Learned estimates of DFT results for possibly hypothetical materials (not calculations).

Q: What does ML-r²SCAN give for ordered Ta0.25Nb0.75Mn2 in #1?
A: The E_f is 0.0 eV per atom.

Task: estimate the ML-r²SCAN result for Ca3MgTa6ZnO20 in #164.
Answer: E_f -3.1 eV per atom